Values estimated by a neural network for materials that may not exist.

We ran ML-HSE06 hybrid DFT on the B2O3 (10-1) surface (P21/c, no. 14) (from the bulk band edges) and found that its VBM depth below vacuum is 9.40 eV.